Estimated by a model fitted to DFT

Formula; Space group; System; Method; Remark; Result
α-Al2O3; R-3c; Zn replacing an Al atom paired with a Fe_i interstitial; ML-predicted HSE06; -; fixed-charge binding energy (q = +1) 1.29 eV
monoclinic ZrO2; P21/c; complex of an I atom occupying an O site and an In atom occupying a Zr site; ML-HSE06; -; binding energy of the 0 complex 0.86 eV
zinc-blende GaP; -; one O atom in place of a host P atom paired with a single Br atom replacing P at nearest-neighbour distance; ML-HSE06; -; neutral complex dissociation energy 1.19 eV
4H-SiC; P63mc; Bi on C's site next to S on C's site; estimated HSE06; -; binding energy with the Fermi level at the valence band's top -1.01 eV
HfZrO4; Pc; Ta on Zr's site next to interstitial O, an ordered alloy; ML-predicted HSE06; -; binding energy (positive if they attract) (Fermi level at mid-gap) 0.43 eV
beta-Ga2O3; C2/m; aluminum atom occupying a gallium site next to a potassium interstitial; ML-HSE06; -; binding energy for E_F pinned at the host's own trapped hole's level 0.07 eV
litharge-type SnO; -; N atom occupying an O site paired with a N atom at an interstitial site; ML-predicted HSE06; -; charge-neutral pair binding energy 1.66 eV
rutile GeO2; -; substitutional Zr on the Ge site adjacent to a single Be atom replacing Ge; ML-predicted HSE06; -; neutral-state association energy 0.45 eV
Si2N2O; Cmc21; Si on N's site next to interstitial vanadium (V, which isn't a vacancy); ML-hybrid DFT (HSE06); shallow levels aren't counted; transition level above valence band (-1/-2) 6.11 eV
bixbyite In2O3; Ia-3; nearest-neighbour configuration of Ga at a site normally held by In and a vacant In site; ML-predicted HSE06; -; binding energy of the complex formed via Ga_In(0) + v_In(+2) → Ga_In–v_In(+2) 0.45 eV
wurtzite ZnO; -; complex of molybdenum on the zinc site and a V_O vacancy; ML-HSE06; -; stabilization energy of the pair in Mo_Zn(+2) + v_O(+2) → Mo_Zn–v_O(+4) -1.76 eV
monoclinic HfO2; -; Zr_Hf-Fe_i complex; ML-estimated HSE06; -; binding energy with the Fermi level at the conduction band's bottom 0.18 eV